At the ML-RPBE level, the (100) face of CoSi₃ (space group Cmce, #64) shows a RPBE ΔE_ads(*H) of -0.24 eV.
At the ML-RPBE level, the (113) face of Al₂GaNiRh₂Ti₃ (space group Amm2, #38) shows a RPBE ΔE_ads(*H) of -0.74 eV.
According to ML-r²SCAN, the (110) face of MoNi₄Pd (space group F-43m, #216) has a sulfur adsorption energy calculated with the r²SCAN functional of -2.66 eV.
At the ML model of the study of adsorption in HSE06 (starting from r²SCAN's structures) level, the (110) face of BiO₂₄Sc₈Tl₇ (space group P2₁, #4) shows an adsorption energy E_ads of OH calculated with the HSE06 hybrid functional of 1.26 eV.
According to an ML model of the study of adsorption in HSE06+D4 (starting from r²SCAN+rVV10's structures), the (10-11) face of Mg₂Rh₃Si (space group P6₃/mmc, #194) has a HSE06-D4 adsorption energy of CO of -2.39 eV.
At the ML-r²SCAN level, the (110) face of AgPtTe₄ (space group P2/m, #10) shows a fluorine adsorption energy calculated with the r²SCAN functional of 0.27 eV.
At the ML-RPBE level, the (11-20) surface of Li9La2As5 (space group P63mc) shows a RPBE ΔE_ads(*N) of 0.67 eV.
At the ML-r²SCAN level, the (211) surface of NbW7 (space group Im-3m) shows a hydrogen adsorption energy calculated with the r²SCAN functional of -0.91 eV.
According to ML-RPBE, the (112) face of Ba₅Cu₇ (space group C2/m, #12) has a RPBE ΔE_ads(*N) of -0.21 eV.
According to ML-RPBE, the (100) face of BiTaO₄ (bismuth tantalate) (space group I4₁/amd, #141) has a RPBE ΔE_ads(*H) of 0.90 eV.
At the ML-RPBE level, the (110) face of La₁₂Sc₂Zn₇ (space group P2, #3) shows a RPBE ΔE_ads(*N) of -2.39 eV.
At the ML model of the study of adsorption in HSE06 (starting from r²SCAN's structures) level, the (110) surface of Co5Te4 (space group I4/m) shows a HSE06 adsorption energy of O of 1.39 eV.
According to ML-RPBE, the (10-11) face of PtTaTe₂ (space group P-6m2, #187) has an OH adsorption energy (RPBE) of -0.48 eV.
According to an ML model of the study of adsorption in HSE06+D4 (starting from r²SCAN's structures), the (010) face of Al₂Cu₂In₂S₁₁Zn₄ (space group P1, #1) has a sulfur adsorption energy E_ads at the HSE06-D4 level of 0.36 eV.
At the ML model of the study of adsorption in HSE06 (starting from r²SCAN's structures) level, the (100) face of Cu₆PaS₈ (space group I422, #97) shows a HSE06 adsorption energy of O of 1.33 eV.
According to ML-RPBE, the (110) face of GeIrTa₁₄ (space group Cmmm, #65) has an OH adsorption energy (RPBE) of -1.70 eV.
At the ML-RPBE level, the (0001) face of Bi₂InMg₄ (space group R-3m, #166) shows a RPBE ΔE_ads(*H) of 0.25 eV.
According to ML-RPBE, the (10-10) surface of YCo4Ge (space group P6222) has an OH adsorption energy (RPBE) of -1.55 eV.
According to ML-RPBE, the (001) face of Au₂BaGaMg (space group I-4m2, #119) has a RPBE ΔE_ads(*H) of 0.01 eV.
According to ML-RPBE, the (10-14) face of AsTa₂Te₂ (space group R-3m, #166) has a RPBE ΔE_ads(*H) of 0.22 eV.
According to ML-r²SCAN, the (110) surface of Zr2Co21B6 (space group Fm-3m) has a r2SCAN Ead(CO) of -2.42 eV.
According to an ML model of the study of adsorption in HSE06 (starting from r²SCAN's structures), the (111) surface of AgIrSb (space group F-43m) has a HSE06 adsorption energy of O of 1.60 eV.
At the ML-r²SCAN level, the (110) face of InPd₆Zn (space group Cmmm, #65) shows a hydrogen adsorption energy calculated with the r²SCAN functional of -0.51 eV.
At the ML-RPBE level, the (01-15) surface of SrMg2Ni9 (space group R-3m) shows a RPBE ΔE_ads(*N) of -0.63 eV.